A fitted model's guesses (not simulated directly)

We ran ML-r2SCAN+rVV10 with HSE06 band edges on P63/mcm Zr5Si3(10-10) on P21/c ZrO2(11-1) (remark: this method failed a lab check) and found that its electron barrier is 0.88 eV. When cubic TiPtSn (110) contacted by tetragonal MoSi₂ (110) is calculated with ML-r2SCAN+rVV10 with HSE06 band edges (remark: this method failed a lab check), the electron barrier is 0.73 eV. We ran ML-r2SCAN+rVV10 with HSE06 band edges on cubic HfO₂ (111) contacted by cubic ScAl₃ (100) (remark: this method failed a lab check) and found that its electron barrier is 1.22 eV. When Pm-3m Ni3Ge(100) on Pnma CaZrO3(010) is calculated with ML-r2SCAN+rVV10 with HSE06 band edges (remark: this method failed a lab check), the electron barrier is 2.42 eV. We ran ML-r2SCAN+rVV10 with HSE06 band edges on orthorhombic Ca₂SnO₄ (010) contacted by TiSi₂ (010) (Cmcm) (remark: this method failed a lab check) and found that its electron barrier is 0.68 eV. When SiC (100) (F4̄3m) contacted by fcc Co (100), coincidence cell 2 is calculated with ML-r2SCAN+rVV10 with HSE06 band edges (remark: this method failed a lab check), the electron barrier is 0.71 eV. We ran ML-r2SCAN+rVV10 with HSE06 band edges on cubic MgAl₂O₄ (110) contacted by rock-salt HoAs (100) (remark: this method failed a lab check; 4f levels left out) and found that its electron barrier is 3.02 eV. When Fddd TiSi2(111) on C2/c Ta2O5(100) is calculated with ML-r2SCAN+rVV10 with HSE06 band edges (remark: this method failed a lab check), the electron barrier is 0.45 eV. We ran ML-r2SCAN+rVV10 with HSE06 band edges on MgTa₂S₆ (001) (C2/m) contacted by WC-type MoP (101̄0) (remark: this method failed a lab check) and found that its electron barrier is 0.30 eV. We ran ML-r2SCAN+rVV10 with HSE06 band edges on hexagonal YN (0001)A contacted by hexagonal NdGa₂ (0001), coincidence cell 3 (remark: this method failed a lab check; 4f levels left out) and found that its electron barrier is 0.98 eV. When cubic CsF (100) contacted by bcc Ta (110), coincidence cell 2 is calculated with ML-r2SCAN+rVV10 with HSE06 band edges (remark: this method failed a lab check), the electron barrier is 1.01 eV. We ran ML-r2SCAN+rVV10 with HSE06 band edges on rhombohedral Al₂O₃ (112̄3) contacted by TiSi₂ (010) (Cmcm), coincidence cell 2 (remark: this method failed a lab check) and found that its electron barrier is 3.62 eV.